This document contains no calculations or measurements, only machine-learned estimates of what each named method would give. Some random noise has been added.

We report the estimated DFT-r2SCAN interface segregation energy for one W atom in an interstitial position at the plane of contact between a-Ta<sub>0.7</sub>La<sub>0.3</sub>O<sub>2.2</sub> and Si(100) (remark: an idealized interface; a learned potential made the glass) as -0.1 eV.
Within the estimated DFT-r2SCAN approximation, the segregation energy (dopant energy at the best interface site minus that inside the semiconductor) for Ge on a host lattice site at the boundary between Si(100) and a film of a-SiO<sub>1.22</sub>N<sub>0.52</sub> (remark: an idealized interface; a learned potential made the glass) takes the value about 0.10 eV.
The estimated DFT-r2SCAN number for the segregation energy of the Na interstitial at the RuZn<sub>3</sub>/Si(100) interface (remark: an idealized interface) is -2.18 eV.
Our estimated DFT-r2SCAN estimate of the interfacial segregation energy for RhGe (MnP type) on Si(100) with one As atom in place of a host Si atom at the interface (remark: an idealized interface) is -0.5 eV.
For a system consisting of P occupying one Ge site in the interfacial region of Ru<sub>2</sub>Si (Co2Si type)/Ge(110) (remark: an idealized interface), the estimated DFT-r2SCAN interface segregation energy (referenced to the dopant inside the semiconductor, negative if the best interface site attracts it) is -1.67 eV.
System: an extra S atom between lattice sites at the interface of Si(111) with an overlayer of TiNi<sub>2</sub>Ga (remark: an idealized interface); functional: estimated DFT-r2SCAN; best-site segregation energy: about -0.5 eV.
Entry for Al at an interstitial site at the interface of TiAl on SiGe(110) (remark: an idealized interface): estimated DFT-r2SCAN bulk-to-interface transfer energy (dopant energy at the best interface site minus that in the semiconductor) = about -2.4 eV.
The bulk-to-interface transfer energy (dopant energy at the best interface site minus that in the semiconductor) that estimated DFT-r2SCAN assigns to Bi at a site normally held by Ge at the Ge(111) face beneath a layer of PtGe<sub>2</sub> (CaCl2 type) (remark: an idealized interface) is about -1.5 eV.
For the interfacial dopant segregation energy of one Nb atom in an interstitial position at the boundary between Si(110) and a film of Hf (remark: an idealized interface), estimated DFT-r2SCAN yields -2.52 eV.
This section concerns interstitial B where Ta<sub>5</sub>B<sub>6</sub> (relaxed from COD 1511648) meets Si(110) (remark: an idealized interface), whose dopant segregation energy (positive if the dopant prefers the semiconductor interior to every interface site) in estimated DFT-r2SCAN is -2.92 eV.
With exchange and correlation described by estimated DFT-r2SCAN, the bulk-to-interface transfer energy (dopant energy at the best interface site minus that in the semiconductor) for interstitial Nb at the Si(110) face beneath a layer of Pd<sub>2</sub>Ga (remark: an idealized interface) is -2.1 eV.
Density functional theory with estimated DFT-r2SCAN puts the interfacial dopant segregation energy for one Cu atom in an interstitial position at the junction of Sb (arsenic type) and Si(110) (remark: an idealized interface) at -0.9 eV.
For interstitial Zn at the boundary between Si(100) and a film of Ta<sub>2</sub>AlC (remark: an idealized interface), the estimated DFT-r2SCAN segregation energy (minimum dopant energy over interface sites minus its energy within the semiconductor) is -1.7 eV.
Modelling the Cr<sub>3</sub>Si/Si(110) heterointerface hosting the F_i defect (remark: an idealized interface) with estimated DFT-r2SCAN, one finds that the bulk-to-interface segregation energy is -1.8 eV.
For Sb at a site normally held by Ge at the a-Al<sub>2</sub>Si<sub>2</sub>O<sub>7</sub>/Ge(100) interface (remark: an idealized interface; a learned potential made the glass), the estimated DFT-r2SCAN solute segregation energy (energy with the dopant at its preferred interface site less that with it in the semiconductor) is -1.3 eV.
[estimated DFT-r2SCAN] The segregation energy (dopant energy at the best interface site minus that inside the semiconductor) for substitutional Sn on the Si site at the interface of Si(110) with an overlayer of GdSi<sub>2</sub> (remark: an idealized interface) is -0.6 eV.
